Within ML-r²SCAN with HSE06 band edges, the interface between CrSi and Si(001) (remark: this method failed a lab check) is found to have an electron barrier of 0.6 eV.